Estimates, from a fitted model

Columns: ML-estimated fundamental gap [electronvolts]; ML-estimated volume per atom [Å³]; ML-estimated formation enthalpy [eV/atom]
lithium bismuth oxide (LiBi₃O₅): 2.7, 15.8, -1.4
Sr₂YSbS₆: 1.8, 25, -1.7
nickel copper iron oxide (Ni₀.₄Cu₀.₆Fe₂O₄): 1.7, 10.5, -1.5
Pr₃W(IO₂)₃: 2.7, 20, -2.8
LiSc₀.₈₅B₀.₁₅O₂: 6.1, 10.5, -3.2
B₄H₁₉Rb₁₉Hg₇N₄Se₁₉ (Cmcm): 2.2, 24, -0.67
gallium selenide (GaSe₂): 2.0, 25, -0.61
Rb₃FeC₆As₆ (P2₁/c): 1.9, 25, 0.24
barium strontium tungsten oxide (Ba₂SrWO₆): 3.6, 15.8, -3.0
Na2HgSn2Te6: 1.0, 34, -0.43
lithium cadmium antimonide (LiCdSb) (P4/nmm): 0.62, 24, -0.44
LaTeF: 1.8, 24, -3.0
thallium zirconium scandium sulfide (TlZr₂ScS₇): 1.5, 24, -1.6
lithium zinc iron oxide (LiZnFeO₃): 2.2, 9.8, -1.9
calcium zinc tungsten oxide (Ca₂ZnWO₆): 3.6, 11.7, -2.7
Fe₄Cu₃H₉N₃O₂₁: 2.5, 10.2, -1.0
lutetium gadolinium vanadium oxide (Lu₀.₆Gd₀.₄VO₄): 3.6, 13.3, -3.1
lead strontium selenide (Pb₀.₉₂Sr₀.₀₈Se): 0.36, 29, -0.61
MgGa₂Te₂Se₂: 2.2, 28, -0.79
Fe₄S₃O₄: 1.3, 13.4, -1.1
Ba0.98Sr0.02Al2B2O7: 6.1, 14.6, -3.2
Tl2SeI6: 1.2, 38, -0.26
Ba₂Te₀.₃Pb₀.₇O₄: 2.1, 17.4, -2.3
palladium vanadium selenide (Pd₃VSe₆) (P6₃22): 0.64, 22, -0.44